an ML model of a dielectric-dependent hybrid with spin–orbit coupling gives the junction between lanthanum scandate and barium titanate, strained to Ba0.5Ca0.5HfO3 (001) (remark: this method failed a lab check) a ΔE_v (first layer relative to the second layer) of -0.4 eV.

ML-r2SCAN with HSE06 band edges gives the point defect O_S in copper indium sulfide [P-4m2, tetragonal] (in the growth environment that most promotes this defect) (remark: further charges may be stable) a formation energy for E_F in the middle of the band gap of 0.7 eV.

ML-r2SCAN meta-GGA predicts that TlLaF4 [Pnma] has a formation energy per atom of -3.6 eV/atom.

ML-r2SCAN meta-GGA predicts that a BaY gate on alumina, interfacial oxygen 4.5 nm⁻² (remark: a learned potential made the glass) has an unrelaxed work of adhesion of 2.7 J/m^2.

ML-r2SCAN meta-GGA gives ordered Zr1.5Ti0.5O5 [P2_1, monoclinic] (at 300 kelvin) a phonon thermal conductivity of the isotopically pure crystal of 4 W/m-K.

ML-r2SCAN+rVV10 with HSE06 band edges gives orthorhombic AlInN2 (100) [wurtzite (11-20)] with a cubic scandium antimonide (100) overlayer, fit 2 (remark: this method failed a lab check) an n-SBH of 0.6 eV.

ML-RPBE predicts that the (131) Sn6CoY2 surface [Cmmm, orthorhombic] has an adsorption energy of OH calculated with the RPBE functional of -1.2 eV.

ML-GGA-PBEsol predicts that dihafnium nitride [P4_2/mnm, tetragonal] has an electron-phonon resistivity at 300 K of 23 μΩ cm.

ML-r2SCAN with HSE06's shift gives amorphous Hf65Al16B11Si8 oxynitride with 49% N (remark: a learned potential made the glass; this method failed a lab check) an estimated Tauc gap of 3.6 eV.

ML-r2SCAN+rVV10 predicts that K4Ag2TlAlAs4 [I222] has a shear modulus μ of 17 GPa.

ML-r2SCAN meta-GGA gives the (001) surface of MoNiB [Pnma] a surface energy σ of 3.3 J/m^2.

ML-r2SCAN meta-GGA gives crystalline Mo3Tl on amorphous SiO2 (remark: a learned potential made the glass; this method failed a lab check) an effective work function of 4.1 eV.

ML-r2SCAN meta-GGA predicts that V4SiC2S [P-6m2] has an electron-phonon resistivity at 300 K of 33 μΩ cm.

ML-r2SCAN+rVV10 gives BiLaOS2 [Pnma, orthorhombic] an estimated energy band gap of 1.8 eV.

ML-r2SCAN with HSE06 band edges gives O vacancy in Mg3Ta6O11 [P-3m1] (in the growth that favours it most) (remark: further charges may be stable) a formation energy for E_F in the middle of the band gap of 1.4 eV.

ML-r2SCAN meta-GGA gives TaInMg2O6 [R3, rhombohedral] an ε(0) of 16.

ML-r2SCAN with HSE06's shift predicts that amorphous Si64B23Zn13 oxynitride with 50% N (remark: a learned potential made the glass; this method failed a lab check) has an estimated Tauc gap of 4.6 eV.

ML-r2SCAN meta-GGA gives SnIrZr4 [C2/c, monoclinic] a formation energy per atom of -0.6 eV/atom.

ML-DD-RSH-CAM gives the point defect V_S in Be2Zn2HgS5 [C2, monoclinic] (remark: further charges may be stable) a (1+/0) donor level above the valence band of 1.7 eV.

ML-r2SCAN+rVV10 gives tetragonal bismuth oxytelluride (101) covered by trigonal tin diselenide (0001) (remark: this method failed a lab check) an ideal work of separation (W_sep) of 0.4 J/m^2.

ML-r2SCAN+rVV10 gives Si7Te44Se49 glass (at.%) (remark: a learned potential made the glass) a mass per unit volume of 4.9 g cm⁻³.

ML-r2SCAN meta-GGA predicts that the (113) Pd4Au3Ca surface [P4/mmm, tetragonal] has an E_vac − E_F of 4.4 eV.

ML-r2SCAN meta-GGA predicts that SrLaBe3TcN6 [P21/m] (at 300 K) has a phonon thermal conductivity of the isotopically pure crystal of 4 W/m-K.

ML-HSE06 hybrid DFT gives the (100) KPH2SO3 surface [Pbcm, orthorhombic] (from the bulk band edges) an ionisation energy of 6.8 eV.

ML-r2SCAN with HSE06 band edges predicts that the point defect N_O in ZnBiO2Cl [P2_1/m, monoclinic] (in the growth environment that most promotes this defect) (remark: further charges may be stable) has a formation energy for E_F in the middle of the band gap of 2.5 eV.

ML-r2SCAN+rVV10 with HSE06 band edges gives monoclinic gallium oxide (100) with a hexagonal Zr2InN (0001) overlayer (remark: this method failed a lab check) an n-SBH of 0.0 eV.

ML-r2SCAN with HSE06's shift gives non-crystalline Ag66Ga18Sb16 (at.%) (remark: a learned potential made the glass; this method failed a lab check) an estimated Tauc gap of 1.6 eV.

ML-r2SCAN meta-GGA gives an Ir3Be gate on alumina (remark: a learned potential made the glass) an unrelaxed work of adhesion of 2.1 J/m^2.

ML-HSE06 with spin–orbit coupling predicts that the junction between In0.3125Ga0.6875N0.75Sb0.25 and zinc telluride, strained to In0.8125Al0.1875As (001) (remark: this method failed a lab check) has a ΔE_c (second layer relative to the first layer) of 1.3 eV.

ML-r2SCAN meta-GGA predicts that Zr4GeZn3 [P4/mmm, tetragonal] has an intraband plasma frequency of 2.8 eV.

ML-r2SCAN with HSE06 band edges predicts that the point defect Be_B in boron phosphide [P6_3mc, hexagonal] (in the growth environment that most promotes this defect) (remark: further charges may be stable) has a formation energy for E_F in the middle of the band gap of 0.5 eV.

ML-r2SCAN on a learned potential's paths gives Si interstitial migration in zirconium monosilicide [Pnma, orthorhombic] (path: the easiest) a diffusion energy barrier of 1.0 eV.